Surrogate-model predictions

At the ML-predicted r²SCAN+rVV10 level, tetragonal Ni3P(110) on matlockite-type PbBrF(001) (remark: this method failed a lab check: work of separation) shows an interfacial work of separation of 0.49 J/m^2.
At the ML-predicted r²SCAN+rVV10 level, Pm-3m VIr3(111) on C2/c Ta2O5(110) (remark: this method failed a lab check: work of separation) shows an interfacial work of separation of 1.51 J/m^2.
According to ML-predicted r²SCAN+rVV10, Cmcm HfSi2(010) on Cmcm Ca3VN3(100) (remark: this method failed a lab check: work of separation) has an interfacial work of separation of 1.9 J/m^2.
According to ML-predicted r²SCAN+rVV10, P63/mmc Be(0001) on P-31m Ta2N(11-2-1) has an interfacial work of separation of 3.79 J/m^2.
According to ML-predicted r²SCAN+rVV10, MAX-phase Zr2InN(0001) on antifluorite Mg2Si(111) (remark: this method failed a lab check: work of separation) has an interfacial work of separation of 2.09 J/m^2.
According to ML-predicted r²SCAN+rVV10, I-42d MgGeAs2(100) on Pa-3 PtP2(100) has an interfacial work of separation of 1.5 J/m^2.
According to ML-predicted r²SCAN+rVV10, tetragonal TiAl3(001) on body-centered tetragonal In(001) has an interfacial work of separation of 2.05 J/m^2.
At the ML-predicted r²SCAN+rVV10 level, monoclinic Ni3Sn4(100) on orthorhombic PtSi(101) shows an interfacial work of separation of 2.95 J/m^2.
According to ML-predicted r²SCAN+rVV10, tetragonal NbAs(001) on tetragonal Ta5Si3(110) has an interfacial work of separation of 5.37 J/m^2.
At the ML-predicted r²SCAN+rVV10 level, C2/m SrBi2O4(100) on I-43d Th3P4(110) shows an interfacial work of separation of 0.76 J/m^2.
At the ML-predicted r²SCAN+rVV10 level, α-Pa(110) on TiSi2(001) (Cmcm) shows an interfacial work of separation of 3.45 J/m^2.
According to ML-predicted r²SCAN+rVV10, Pnma Co2Si(101) on P-3m1 Ac2O3(0001) (remark: this method failed a lab check: work of separation) has an interfacial work of separation of 1.74 J/m^2.
At the ML-predicted r²SCAN+rVV10 level, rhombohedral PdCoO2(01-12) on fcc Ni(111) shows an interfacial work of separation of 2.67 J/m^2.
According to ML-predicted r²SCAN+rVV10, Pt3Sn(111) on LiTaO3(11−20) (lithium niobate structure) (remark: this method failed a lab check: a work of adhesion's change between two substrates) has an interfacial work of separation of 1.1 J/m^2.
According to ML-predicted r²SCAN+rVV10, rock-salt TbAs(100) on rock-salt ThP(100) has an interfacial work of separation of 1.8 J/m^2.
At the ML-predicted r²SCAN+rVV10 level, 4H SiC(10-10) on rhombohedral Ba3Nb2O8(0001) shows an interfacial work of separation of 1.08 J/m^2.
At the ML-predicted r²SCAN+rVV10 level, orthorhombic Si2N2O(100) on hexagonal AlN(11-20) shows an interfacial work of separation of 2.74 J/m^2.
At the ML-predicted r²SCAN+rVV10 level, cubic NdB6(111) on tetragonal ZrH2(101) shows an interfacial work of separation of 2.03 J/m^2.
According to ML-predicted r²SCAN+rVV10, perovskite Ti3AlC(100) on Pu2C3-type Y2C3(100) has an interfacial work of separation of 3.14 J/m^2.
At the ML-predicted r²SCAN+rVV10 level, hexagonal NbSe2(0001) on tetragonal V8N(100) shows an interfacial work of separation of 2.98 J/m^2.
According to ML-predicted r²SCAN+rVV10, I4/mcm Co2B(110) on Im-3m W(110) has an interfacial work of separation of 5.53 J/m^2.
At the ML-predicted r²SCAN+rVV10 level, tetragonal Sn(110) on tetragonal BaTiO3(210) (remark: this method failed a lab check: work of separation) shows an interfacial work of separation of 0.87 J/m^2.
According to ML-predicted r²SCAN+rVV10, 413 MAX phase AlTi4N3(0001) on triclinic HfZrO4(110) [baddeleyite (110)] (remark: this method failed a lab check: work of separation) has an interfacial work of separation of 2.43 J/m^2.
At the ML-predicted r²SCAN+rVV10 level, Sn(100) on a calcite-structured MgCO3(10−14) substrate (remark: this method failed a lab check: a work of adhesion's change between two substrates) shows an interfacial work of separation of 0.33 J/m^2.